These calculated values have been blurred a little, so none is exact

With approximate HSE06, we obtain for a pair made of a F dopant on an O site and N in an interstitial position in monoclinic HfO2 (remark: F_O–N_i can rearrange into a lower defect; N_i can rearrange into a lower defect) a binding energy (positive if they attract) (F_O(+1) + N_i(+2) → F_O–N_i(+3)) of -0.2 eV.
Calculations on Mg on Si's site next to a vacancy of O in alpha-quartz SiO2 (P3221) with approximate HSE06 (remark: the host may rearrange around Mg_Si–v_O(+2); a lower state of Mg_Si–v_O(+2) may be missing; Mg_Si–v_O(+2) may not be converged; the host may rearrange around Mg_Si(0)) yield a binding energy (positive if they attract) (Mg_Si(0) + v_O(+2) → Mg_Si–v_O(+2)) of 2.91 eV.
With approximate HSE06, we obtain for a pair made of a N dopant on an O site and a Si dopant on an In site in bixbyite In2O3 (remark: N_O–Si_In(+5) has rearranged away from the named sites; N_O–Si_In(+5) may not be converged; the host may rearrange around N_O–Si_In(+5)) a binding energy (positive if they attract) (N_O(+4) + Si_In(+1) → N_O–Si_In(+5)) of 0.48 eV.
Calculations on a pair made of an Al dopant on a Zr site and a Ge dopant on a Zr site in monoclinic ZrO2 with approximate HSE06 (remark: the host may rearrange around Al_Zr–Ge_Zr(+1); the host may rearrange around Al_Zr–Ge_Zr(+2)) yield a transition level above valence band (+2/+1) of 0.43 eV.
With approximate HSE06, we obtain for a pair made of a F dopant on an O site and an In dopant on a Zn site in B4 ZnO a binding energy (positive if they attract) (between neutral defects) of -0.11 eV.
With approximate HSE06, we obtain for Sb on Si's site next to interstitial O in zinc-blende SiGe (F-43m) (an ordered alloy) a transition level above valence band (+1/-1) of 1.27 eV.
Calculations on Li on Ga's site next to Si on Ga's site in wurtzite GaN (P63mc) with approximate HSE06 yield a binding energy (positive if they attract) (between neutral defects) of 3.93 eV.
Calculations on a pair made of a Zr dopant on a Sc site and a vacancy on the O sublattice in cubic Sc2O3 with approximate HSE06 yield a transition level above valence band (+3/+2) of 2.88 eV.